Calculated results with some random noise added

Si2N2O [Cmc21], F on O's site next to interstitial H; approximate hybrid DFT (HSE06); binding energy (positive means attraction) for F_{O}^{•} + H_{i}^{•} → (F_{O}-H_{i})^{••} -0.82 eV
diamond-cubic elemental silicon, vacancy-assisted diffusion of substitutional S on Si sites, net charge 0; approximate hybrid DFT (HSE06) (remark: By r2SCAN's final energies the form with 2 unpaired electrons is 0.03 eV lower, but its own barrier failed a test; By HSE06's final energies the form with 2 unpaired electrons is 0.12 eV lower, but its own barrier failed a test); 3D migration energy barrier Em 2.09 eV
monoclinic gallium sesquioxide, Zn_{Ga}-Mg_{Ga} complex; approximate hybrid DFT (HSE06) (remark: the host may rearrange around Mg_Ga–Zn_Ga(+1)); donor level (+/0) above Ev 0.71 eV
monoclinic hafnium(IV) oxide, Ta_{Hf}-Sn_{Hf} complex; approximate hybrid DFT (HSE06); binding energy (positive means attraction) for neutral defects 0.41 eV
sapphire (aluminum(III) oxide), V_{Al}-Hf_{Al} complex; approximate hybrid DFT (HSE06) (remark: v_Al can rearrange into a lower defect); binding energy (positive means attraction) for neutral defects 6.65 eV
α-quartz silicon(IV) oxide, Li_{i}-Sn_{Si} complex; approximate hybrid DFT (HSE06); binding energy (positive means attraction) for Sn_{Si}^{×} + Li_{i}^{•} → (Sn_{Si}-Li_{i})^{•} -0.06 eV
2H-moly disulfide, V_{Mo}-Se_{S} complex; approximate hybrid DFT (HSE06); double acceptor level (-/2-) above Ev 1.01 eV
BN [F-43m], As migration by the interstitial mechanism, zinc-blende, charge +5; approximate hybrid DFT (HSE06) (remark: In r2SCAN a form with the displaced host atom further from the guest, or the host further rearranged, lies up to 1.0 eV below the lowest compact form); 3D migration energy barrier Em 7.19 eV
ZB gallium monoarsenide, Se_{As}-Cu_{Ga} complex; approximate hybrid DFT (HSE06); acceptor ionization energy (0/-) 0.51 eV
wurtzite beryllium monoxide, interstitial Ar (Ar_{i}) diffusion, net charge 0; approximate DFT (r2SCAN); 3D migration energy barrier Em 0.8 eV
bixbyite yttrium sesquioxide, interstitial N (N_{i}) diffusion, triply negative; approximate DFT (r2SCAN) (remark: In r2SCAN a form with the displaced host atom further from the guest, or the host further rearranged, lies up to 0.3 eV below the lowest compact form); 3D migration energy barrier Em 2.11 eV
4H-carborundum, pair made of a substitutional vanadium impurity at the Si site and a C-on-Si antisite defect; approximate hybrid DFT (HSE06); binding energy (positive means attraction) for C_{Si}^{×} + vanadium_{Si}^{•} → (C_{Si}-vanadium_{Si})^{•} -0.35 eV
wurtzite aluminium nitride, interstitial C (C_{i}) diffusion, doubly negative; approximate DFT (r2SCAN) (remark: In r2SCAN a form with the displaced host atom further from the guest, or the host further rearranged, lies up to 0.1 eV below the lowest compact form); 3D migration energy barrier Em 1.54 eV
hexagonal gallium mononitride, V_{Ga}-Be_{Ga} complex; approximate hybrid DFT (HSE06) (remark: Be_Ga–v_Ga(+1) can rearrange into a lower defect; the host may rearrange around Be_Ga–v_Ga(+1); Be_Ga–v_Ga(0) can rearrange into a lower defect; Be_Ga–v_Ga can rearrange into a lower defect); donor level (+/0) above Ev 1.41 eV
zincite (zinc monoxide), V_{O}-Al_{Zn} complex; approximate hybrid DFT (HSE06); binding energy (positive means attraction) for Al_{Zn}^{•} + V_{O}^{×} → (Al_{Zn}-V_{O})^{•} -1.23 eV
monoclinic ZrO2 [P21/c], Sr on Zr's site next to interstitial F; approximate hybrid DFT (HSE06) (remark: Sr_Zr–F_i(-1) can rearrange into a lower defect; the host may rearrange around Sr_Zr–F_i(-1); Sr_Zr–F_i can rearrange into a lower defect); transition level (-/3-) above Ev 2.62 eV